A N-site vacancy in CaSi6N8 (Imm2) was studied in ML-DD-RSH-CAM (remark: further charges may be stable), where its transition level above valence band (+1/0) equals 4.0 eV.
A Ga-on-Y antisite in yttrium gallium nitride YGa3N4 (Pca21) was studied in ML-r²SCAN with HSE06 band edges (remark: further charges may be stable), where its transition level above valence band (+1/0) equals 0.4 eV.
Within ML-r²SCAN with HSE06 band edges, Nb on Ag's site in Ag3NbS4 (P-43m) (remark: further charges may be stable) is found to have a transition level above valence band (+1/0) of 0.8 eV.
Within ML-DD-RSH-CAM, an O-site vacancy in CsPa(AsO4)2 (P-3m1) (remark: further charges may be stable) is found to have a transition level above valence band (+1/0) of 3.3 eV.
An O-site vacancy in Ca2OSe (I-42d) was studied in ML-hybrid DFT (HSE06) (remark: further charges may be stable), where its transition level above valence band (+1/0) equals 2.5 eV.
Se incorporated on the Sb sublattice in rubidium antimonide Rb3Sb (P63/mmc) was studied in ML-r²SCAN+rVV10 with HSE06 band edges (remark: further charges may be stable), where its transition level above valence band (+1/0) equals 0.6 eV.
Within ML-r²SCAN with HSE06 band edges, an O-site vacancy in KBaGaTeO6 (F-43m) (remark: further charges may be stable) is found to have a transition level above valence band (+1/0) of 1.7 eV.
Within ML-hybrid DFT (HSE06), Nb on Ni's site in Zr2CuNi3O8 (P-1) (remark: further charges may be stable) is found to have a transition level above valence band (+1/0) of 2.3 eV.
Within ML-r²SCAN with HSE06 band edges, Nb incorporated on the Ti sublattice in titanium oxide TiO2 (P21/c) (remark: further charges may be stable) is found to have a transition level above valence band (+1/0) of 3.3 eV.
Within ML-r²SCAN with HSE06 band edges, N on Te's site in Y3NTe3 (Imm2) (remark: further charges may be stable) is found to have a transition level above valence band (+1/0) of 0.2 eV.
Ir incorporated on the Mg sublattice in ordered MgTe0.75S0.25 (Pmn21) was studied in ML-r²SCAN+rVV10 with HSE06 band edges (remark: further charges may be stable), where its transition level above valence band (+1/0) equals 0.9 eV.
Within ML-r²SCAN with HSE06 band edges, Sb incorporated on the P sublattice in Mg2Si2As3P (C2) (remark: further charges may be stable) is found to have a transition level above valence band (+1/0) of 0.2 eV.
V on As's site in As2Se3 (P21/c) was studied in ML-r²SCAN+rVV10 with HSE06 band edges (remark: further charges may be stable), where its transition level above valence band (+1/0) equals 0.4 eV.
Within ML-hybrid DFT (HSE06), As on S's site in Cd3Se2S (Cc) (remark: further charges may be stable) is found to have a transition level above valence band (+1/0) of 0.3 eV.
Sn incorporated on the Ga sublattice in gallium vanadium oxide GaVO4 (Cmcm) was studied in ML-hybrid DFT (HSE06) (remark: further charges may be stable), where its transition level above valence band (+1/0) equals 3.9 eV.
Interstitial Rb in Rb4ZnAs2 (R-3m) was studied in ML-r²SCAN+rVV10 with HSE06 band edges (remark: further charges may be stable), where its transition level above valence band (+1/0) equals 1.3 eV.
Within ML-hybrid DFT (HSE06), As incorporated on the Se sublattice in ordered CdSe0.5S0.5 (P-4m2) (remark: further charges may be stable) is found to have a transition level above valence band (+1/0) of 0.3 eV.
Within ML-hybrid DFT (HSE06), a Se-on-Cd antisite in cadmium beryllium selenide Cd3BeSe4 (P-43m) (remark: further charges may be stable) is found to have a transition level above valence band (+1/0) of 0.5 eV.
Sr incorporated on the Cs sublattice in CsTiBO4 (P63mc) was studied in ML-DD-RSH-CAM (remark: further charges may be stable), where its transition level above valence band (+1/0) equals 5.8 eV.
A F-site vacancy in GeF4 (I4/mmm) was studied in ML-hybrid DFT (HSE06) (remark: further charges may be stable), where its transition level above valence band (+1/0) equals 4.7 eV.
Within ML-r²SCAN with HSE06 band edges, Cl incorporated on the O sublattice in barium lanthanum zinc oxide BaLa2ZnO5 (I4/mcm) (remark: further charges may be stable) is found to have a transition level above valence band (+1/0) of 4.5 eV.
Se incorporated on the F sublattice in rubidium calcium lead fluoride RbCaPbF7 (Cmcm) was studied in ML-hybrid DFT (HSE06) (remark: further charges may be stable), where its transition level above valence band (+1/0) equals 3.5 eV.
A Ba interstitial in Ba3SiO (Pbca) was studied in ML-DD-RSH-CAM (remark: further charges may be stable), where its transition level above valence band (+1/0) equals 0.5 eV.
Within ML-hybrid DFT (HSE06), Br incorporated on the Te sublattice in ordered Cs2Te0.5Se0.5 (P4/mmm) (remark: further charges may be stable) is found to have a transition level above valence band (+1/0) of 2.5 eV.
O on Sb's site in K3Sb (Fm-3m) was studied in ML-hybrid DFT (HSE06) (remark: further charges may be stable), where its transition level above valence band (+1/0) equals 1.0 eV.
A Nb-on-Sn antisite in tin niobium oxide Sn2Nb2O7 (P21) was studied in ML-hybrid DFT (HSE06) (remark: further charges may be stable), where its transition level above valence band (+1/0) equals 2.0 eV.
Sb incorporated on the Te sublattice in barium yttrium copper telluride BaYCuTe3 (Cmcm) was studied in ML-hybrid DFT (HSE06) (remark: further charges may be stable), where its transition level above valence band (+1/0) equals 0.0 eV.
Within ML-hybrid DFT (HSE06), Al incorporated on the Mg sublattice in magnesium gallium oxide MgGa2O4 (Imma) (remark: further charges may be stable) is found to have a transition level above valence band (+1/0) of 4.6 eV.
Cr on Th's site in ThSe2 (P-62m) was studied in ML-r²SCAN+rVV10 with HSE06 band edges (remark: further charges may be stable), where its transition level above valence band (+1/0) equals 0.0 eV.
Vanadium incorporated on the Ti sublattice in lead zirconium titanium oxide Pb5ZrTi4O15 (Cmm2) was studied in ML-r²SCAN with HSE06 band edges (remark: further charges may be stable), where its transition level above valence band (+1/0) equals 1.7 eV.
I incorporated on the O sublattice in In6TeO12 (R-3) was studied in ML-hybrid DFT (HSE06) (remark: further charges may be stable), where its transition level above valence band (+1/0) equals 2.9 eV.
Within ML-r²SCAN with HSE06 band edges, Dy on Li's site in Li3VO4 (Pmn21) (remark: further charges may be stable; 4f levels left out) is found to have a transition level above valence band (+1/0) of 4.6 eV.